Estimated by a model fitted to DFT

crystal; theory; remark; work of separation (WoS) [J m⁻²]
film of TaN(10-10) [P-6m2] on Sr3BiN(110) [Pm-3m]; surrogate r²SCAN+rVV10; this method failed a lab check: work of separation; 1.06
film of Ni2Ge(100) [Pnma] on HfO2(010) [Pbca]; surrogate r²SCAN+rVV10; this method failed a lab check: work of separation; 1.35
film of ZrIr3(111) [Pm-3m] on Ba2PCl(0001) [R-3m]; surrogate r²SCAN+rVV10; this method failed a lab check: work of separation; 0.75
film of Li2O(111) [Fm-3m] on SrGa2Te4(010) [Cccm]; surrogate r²SCAN+rVV10; -; 0.39